A fitted model's guesses (not calculations):

Within ML-HSE06 with spin–orbit coupling, the interface of CdxMg1−xSe (x = 0.875) with In0.25Al0.75P0.5Sb0.5, pseudomorphic on GaAs(110) (remark: this method failed a lab check) is found to have an electron barrier from the first layer into the second of 0.50 eV. AuCrRhO6 (P4_2nm, No. 102) was studied in ML-r²SCAN, where its energy of formation equals -0.99 eV/atom. amorphous MgO-ZrO2-HfO2 (molar ratio 54:31:15) was studied in ML-r2SCAN+rVV10 (remark: a learned potential made the glass), where its Young's modulus equals 135 GPa. TiTa5Mn4 (P4/mmm, No. 123) was studied in ML-r²SCAN, where its bulk modulus equals 227 GPa. Within ML-r2SCAN+rVV10, the Bi3In3Mo2S13 (0001) surface (P312, No. 149) is found to have an ionization energy of 5.78 eV. The point defect P_S in Ag2InBS4 (I-4, No. 82) (at the allowed chemical potentials that minimize its formation energy) was studied in ML-r2SCAN with HSE06 band edges (remark: further charges may be stable), where its formation energy with Fermi level in mid gap equals 1.39 eV. Pb2InNbO6 (C2/m, No. 12) was studied in ML-r²SCAN, where its hole mass equals 1.01 m_e. ZnSb3Se6 (P6_322, No. 182) was studied in ML-r²SCAN, where its predicted band gap equals 0.00 eV. Within ML-r2SCAN+rVV10, hexagonal AlN(11-20) on a rhombohedral KDyS2(10-14) substrate (remark: this method failed a lab check) is found to have a work of separation of 0.93 J/m². The cesium–vanadium anti-site defect pair in CsBaVO4 (Pnma, No. 62) (charge: 0) was studied in ML-r²SCAN, where its energy to exchange two nearby atoms equals 6.43 eV. crystalline Nb3Ta on amorphous HfO2 was studied in ML-r²SCAN (remark: a learned potential made the glass; this method failed a lab check), where its effective work function equals 3.76 eV. the Mn9Sn4Pb2O24 (0 0 1) surface (C2/m, No. 12) was studied in an ML model of the study of adsorption in HSE06 (starting from r2SCAN's structures), where its adsorption energy of OH by HSE06 equals 0.93 eV. Within ML-r2SCAN+rVV10, P41212 Ti5Si4(100) on P-3m1 Nd2O2Se(0001) (remark: this method failed a lab check) is found to have a work of separation of 1.93 J/m². Within ML-HSE06+D3, LaW7S16 (R3m, No. 160) is found to have a predicted band gap of 0.00 eV. Within ML-r2SCAN+rVV10 with HSE06 band edges, the point defect Se_Y in KY2CuSe4 (Cmcm, No. 63) (at the allowed chemical potentials that minimize its formation energy) (remark: further charges may be stable) is found to have a formation energy with Fermi level in mid gap of 1.79 eV. C8H6Br2AgN2 (P-1, No. 2) was studied in ML-r2SCAN+rVV10, where its mean electron mass equals 5.2 m_e. Within ML-r²SCAN, the Ca2SnO4 (0 0 1) surface (Pbca, No. 61) is found to have an ionization energy of 4.73 eV. Within ML-r2SCAN+rVV10, the (013) surface of V6PtGa5 (Immm) is found to have a work function of 4.33 eV. Within ML-r2SCAN with hybrid band edges, the a-Lu0.9Ta0.1O1.6/GaN insulator-semiconductor interface (remark: a learned potential made the glass; this method failed a lab check) is found to have an electron barrier of 1.52 eV. cubic ZnAl2O4(100) on a cubic Li2AgSb(110) substrate, fit 3 was studied in ML-r2SCAN+rVV10 (remark: this method failed a lab check), where its work of separation equals 1.81 J/m². the interface of InxGa1−xAs (x = 0.25) with InxAl1−xP (x = 0.3125), pseudomorphic on AlAs0.9375P0.0625(001) was studied in ML-HSE06 with spin–orbit coupling (remark: this method failed a lab check), where its electron barrier from the first layer into the second equals 0.25 eV. Within ML-r2SCAN+rVV10, the BaYAuTe2S (0 4 1) surface (Cmcm, No. 63) is found to have a surface energy of 0.59 J/m2. Within ML-HSE, Ta on Zn's site in Bi2ZnS4 (Pnma) (remark: further charges may be stable) is found to have a transition level above valence band (+1/0) of 2.01 eV. Within ML-HSE, Al5SnGe (P4/mmm) is found to have a predicted band gap of 0.00 eV. Within ML-r2SCAN with HSE06 band edges, the point defect Mg_Sc in YSc3O6 (Ia-3, No. 206) (remark: further charges may be stable) is found to have a transition level above valence band (0/-1) of 0.94 eV. K3TaSe2S2 (Fmm2, No. 42) was studied in ML-r2SCAN+rVV10, where its mean electron mass equals 1.17 m_e. the antifluorite Na2Te(110)/SiO2(100) [P4_32_12] heterojunction, fit 2 was studied in ML-r2SCAN+rVV10 with HSE06 band edges, where its valence offset (film less substrate) equals 3.54 eV. Within ML-r2SCAN with hybrid band edges, amorphous Dy0.7Si0.3O1.65 on GaN (remark: a learned potential made the glass; this method failed a lab check; 4f levels left out) is found to have an electron barrier of 2.23 eV. Within ML-HSE, Cl on O's site in Hf2SeO3 (C2/m) (remark: further charges may be stable) is found to have a transition level above valence band (+1/0) of 2.66 eV. Within ML-HSE, K3VCl6·4H2O (Immm, No. 71) is found to have a predicted band gap of 3.43 eV. Within ML-r2SCAN+rVV10, Tl7Pb15Bi5O (R3m) is found to have an energy of formation of -0.07 eV/atom. Within ML-r²SCAN, the interface between Sr3Sc and a-HfO2 (remark: a learned potential made the glass; this method failed a lab check) is found to have an effective work function of 3.23 eV.